Estimated by a model fitted to DFT

| crystal | symmetry | system | functional | result |
|---|---|---|---|---|
| hexagonal La2O3 | P-3m1 | Hf on La's site next to Te on O's site | surrogate HSE | association energy (energy cost of separating the pair) for (Hf_La-Te_O)^+ from Hf_La^+ + Te_O^0 0.91 eV |
| monoclinic gallia | - | beryllium incorporated on the gallium sublattice next to a native oxygen interstitial (Be_Ga–O_i) | surrogate HSE | association energy (energy cost of separating the pair) for (Be_Ga-O_i)^0 from Be_Ga^- + O_i^+ 1.32 eV |